Learned estimates of DFT results for possibly hypothetical materials.

* Be₄Sc₂C₅ (space group C2/m), neutral vacancy on the Be sublattice (VBe), Be-rich: ML-r2SCAN defect formation energy 1.7 eV
* Sn₃O₃N₂ (space group Cmcm), neutral vacancy on the N sublattice (VN), N-rich: ML-r2SCAN defect formation energy 1.6 eV
* Au2CdPb2 (space group P63/mmc), neutral Au vacancy, Au-rich: ML-r2SCAN defect formation energy 0.6 eV
* V₂ZrRaO₈ (space group P3̄m1), neutral vacancy on the O sublattice (v(O)), O-rich: ML-r2SCAN defect formation energy 5.3 eV
* Cu₃GeO₄ (space group I4̄2m), neutral vacancy on the Ge sublattice (VGe), Ge-rich: ML-r²SCAN+U defect formation energy 4.8 eV
* Pt2Ge (space group P-62m), neutral Pt vacancy, Pt-rich: ML-r2SCAN defect formation energy 0.2 eV
* SnGaLa (space group P3m1), neutral vacancy on the Ga sublattice (VGa), Ga-rich: ML-r2SCAN defect formation energy 1.0 eV
* Ti₂Mn₂LaSr₃O₁₂ (space group P1), neutral vacancy on the O sublattice (VO), O-rich: ML-r²SCAN+U defect formation energy 2.7 eV
* C₂₀H₂₈NiS₆ (space group P1̄), neutral vacancy on the S sublattice (VS), S-rich: ML-r²SCAN+rVV10 defect formation energy 0.7 eV
* Al₃Co₂Nd (space group P6/mmm), neutral vacancy on the Co sublattice (VCo), Co-rich: ML-r2SCAN defect formation energy 0.8 eV
* MoHoGe (space group Pnma), neutral vacancy on the Ho sublattice (VHo), Ho-rich: ML-r2SCAN defect formation energy 3.7 eV
* EuAsO4 (space group I41/amd), neutral Eu vacancy, Eu-rich: ML-r2SCAN defect formation energy 12.3 eV
* Hg₃Cd₁₂Tl₃CsTe₁₇ (space group Amm2), neutral vacancy on the Te sublattice (VTe), Te-rich: ML-r2SCAN defect formation energy 1.5 eV
* AlMnBa₂S₅ (space group Cmc2₁), neutral vacancy on the S sublattice (VS), S-rich: ML-r²SCAN+rVV10 defect formation energy 1.0 eV
* TiO₃ (space group P2₁/m), neutral vacancy on the O sublattice (VO), O-rich: ML-r²SCAN+rVV10 defect formation energy 0.3 eV
* WSr₂O₄S (space group P1̄), neutral vacancy on the O sublattice (VO), O-rich: ML-r²SCAN+rVV10 defect formation energy 5.5 eV
* Hf2La3Ti3N8 (space group Im-3m), neutral N vacancy, N-rich: ML-r2SCAN defect formation energy 3.3 eV
* AlDyO₃ (space group Pnma), neutral vacancy on the O sublattice (VO), O-rich: ML-r²SCAN+U defect formation energy 7.3 eV
* Magnéli phase Ti₈O₁₅, neutral vacancy on the O sublattice (VO), O-rich: ML-r²SCAN+U defect formation energy 5.5 eV
* CrNF₆ (space group Cmc2₁), neutral vacancy on the Cr sublattice (VCr), Cr-rich: ML-r2SCAN defect formation energy 13.4 eV
* AuCa₃Ge₃ (space group Pmmn), neutral vacancy on the Ca sublattice (VCa), Ca-rich: ML-r2SCAN defect formation energy 2.8 eV
* VSbO₄ (space group P2/c), neutral vacancy on the O sublattice (v(O)), O-rich: ML-r²SCAN+rVV10 defect formation energy 3.5 eV
* Y₃Gd₃La₂O₁₂ (space group P1̄), neutral vacancy on the La sublattice (VLa), La-rich: ML-r2SCAN defect formation energy 13.0 eV
* LaPdP (space group P63/mmc), neutral Pd vacancy, Pd-rich: ML-r2SCAN defect formation energy 1.1 eV
* O₃Ag₄Cd₄ (space group Immm), neutral vacancy on the O sublattice (VO), O-rich: ML-r2SCAN defect formation energy 2.1 eV
* Zr₃Y₄O₁₂ (space group I4̄3d), neutral vacancy on the Zr sublattice (VZr), Zr-rich: ML-r2SCAN defect formation energy 15.0 eV
* TcSc₂O₅ (space group P1̄), neutral vacancy on the O sublattice (VO), O-rich: ML-r2SCAN defect formation energy 4.7 eV
* Ir3AlSi3 (space group P41), neutral Al vacancy, Al-rich: ML-r2SCAN defect formation energy 2.4 eV
* Sr2CePuO6 (space group P21/c), neutral O vacancy, O-rich: ML-r²SCAN+U defect formation energy 5.2 eV
* MgAs (space group Pbca), neutral Mg vacancy, Mg-rich: ML-r2SCAN defect formation energy 2.9 eV
* PdCa₂F₆ (space group P6̄2m), neutral vacancy on the Ca sublattice (VCa), Ca-rich: ML-r2SCAN defect formation energy 10.9 eV
* Ta₅In₆O₁₈ (space group R3̄m), neutral vacancy on the O sublattice (VO), O-rich: ML-r2SCAN defect formation energy 3.3 eV